Estimated by a model fitted to DFT

Ti₃O (0001)/TmAu (111) junction
functional: ML-estimated r²SCAN+rVV10
interfacial work of separation: 3.35 J m-2

ScRh₃ (110)/V₂MoO₈ (010) junction
functional: ML-estimated r²SCAN+rVV10
remark: this method failed a lab check: work of separation
interfacial work of separation: 2.94 J m-2

TiTc (100)/ThP (100) junction
functional: ML-estimated r²SCAN+rVV10
interfacial work of separation: 3.3 J m-2

Pnma SrHfO3(001) on Fd-3m ZnCr2O4(110)
functional: ML-estimated r²SCAN+rVV10
interfacial work of separation: 3.04 J m-2